Surrogate-model predictions

ML-estimated r2SCAN+rVV10 predicts that fcc Au(100)/CaCu5-type ThIr5(0001) has a work of separation of 3.39 J/m². ML-estimated r2SCAN+rVV10 predicts that L12 CuAu3(110)/hexagonal CaIn2P2(10-10) (remark: this method failed a lab check: work of separation) has a work of separation of 1.34 J/m². ML-estimated r2SCAN+rVV10 gives rock-salt InTe(111)/rhombohedral As(0001) a work of separation of 0.41 J/m². ML-estimated r2SCAN+rVV10 predicts that tetragonal NbP(001)/tetragonal BaNb4O6(001) has a work of separation of 2.33 J/m². ML-estimated r2SCAN+rVV10 gives rhombohedral CuInO2(01-12)/tetragonal MgF2(110) a work of separation of 0.56 J/m². ML-estimated r2SCAN+rVV10 gives tetragonal SrAu2O4(110)/rock-salt KH(110) a work of separation of 1.84 J/m². ML-estimated r2SCAN+rVV10 gives NiAs-type RhTe(10-11)/trigonal Sm2O2S(0001) (remark: this method failed a lab check: work of separation) a work of separation of 0.86 J/m². ML-estimated r2SCAN+rVV10 gives orthorhombic Pd3Te2(010)/pyrite-type PdAs2(110) a work of separation of 1.56 J/m². ML-estimated r2SCAN+rVV10 predicts that cubic AuZn(100)/tetragonal MoSi2(110) has a work of separation of 2.7 J/m². ML-estimated r2SCAN+rVV10 gives P63/mmc Nb4AlC3(0001) on Pm-3m VIr3(100) a work of separation of 6.23 J/m². ML-estimated r2SCAN+rVV10 predicts that cubic HfRu(100)/bcc Nb(110) has a work of separation of 5.1 J/m². ML-estimated r2SCAN+rVV10 predicts that cubic HfRu(100)/cubic Xe(111) (remark: this method failed a lab check: work of separation) has a work of separation of 0.46 J/m².